Machine-learning estimates, not calculations

formula & case & functional & association energy for Cu_Al(+1) + F_O(+1) → Cu_Al–F_O(+2) [eV] \\
\hline
α-Al2O3 & complex of a Cu atom occupying an Al site and substitutional F on the O sublattice & ML-predicted HSE06 & 0.07 \\